# Machine-learning estimates (not calculations)

ML-r2SCAN run on GaSb(001) contacted by Er3Si5 finished: areal energy density of the interface = 0.3 J m-2